Approximate values from a learned model for possibly hypothetical materials (not simulated directly).

We ran ML-r2SCAN+rVV10 on In3CuC6 (No. 146) and found that its shear modulus is 45 GPa.

When PdCu3/SiGe(110) is calculated with ML-r2SCAN with HSE06 band edges (remark: this method failed a lab check), the electron barrier is 0.7 eV.

We ran ML-r2SCAN on Cu2Ni2Zn (No. 139) and found that its shear modulus is 63 GPa.

We ran ML-HSE06 on K9SrW5ReO24 (No. 1) and found that its predicted band gap is 4.8 eV.

We ran ML-r2SCAN+rVV10 on a bilayer of Pd2SbTe2 (remark: this method failed a lab check) and found that its work of separation is 0.59 J/m².

When a ScAg2Zn(331) slab (No. 225) is calculated with ML-r2SCAN, the work function is 3.9 eV.

We ran ML-r2SCAN+rVV10 with HSE06 band edges on tetragonal BiOCl(001) deposited on hexagonal YCuO2(11-22), coincidence cell 3 and found that its valence offset (film less substrate) is -2.6 eV.

We ran ML-r2SCAN on the (110) face of blue gold (AuIn2) and found that its work function is 4.3 eV.